Compound, Space group, Theory, Vibrational free energy F_vib at T = 100 K [meV atom⁻¹]
orthorhombic ScP3O9, No. 20, ML-r²SCAN, 99
monoclinic C7H11N3O, No. 5, ML-r²SCAN, 207
cubic Mn4P6N12Se, No. 217, ML-r²SCAN, 98
orthorhombic RbCdF3 (rubidium cadmium fluoride), No. 62, ML-r²SCAN, 28
Na3Ca3GaP4, P63mc, ML-r²SCAN, 30
tetragonal MnTiWO6 (manganese titanium tungsten oxide), No. 102, ML-r²SCAN+U, 67
K2ThF6, Immm, ML-r²SCAN, 36
K8Na3Al2P5, P1, ML-r²SCAN+rVV10, 23